formula, functional, remark, W_sep [J/m^2]
Ni(111) on TaC(001) (rock salt structure), ML-r2SCAN+rVV10, this method failed a lab check, 3.4
Rh(001) in contact with C(110) (diamond structure), ML-r2SCAN+rVV10, this method failed a lab check, 5.4
Ni(001) in contact with LaGaO3(100) (orthorhombic perovskite structure), ML-r2SCAN+rVV10, this method failed a lab check, 1.9
CuZn(110) on Sn-ended Zr2SnC(0001) (211 MAX structure), ML-r2SCAN+rVV10, this method failed a lab check, 2.2
CoAl(110) in contact with B-terminated YB2(0001) (aluminium diboride structure), ML-r2SCAN+rVV10, this method failed a lab check, 5.0
Sn(100) in contact with Si3N4(0001) (β-silicon nitride structure), ML-r2SCAN+rVV10, this method failed a lab check, 0.8
Re(0001) in contact with Mg-terminated KMgF3(001) (cubic perovskite structure), ML-r2SCAN+rVV10, this method failed a lab check, 0.6
K(110) on HfN(110) (rock salt structure), ML-r2SCAN+rVV10, this method failed a lab check, 1.2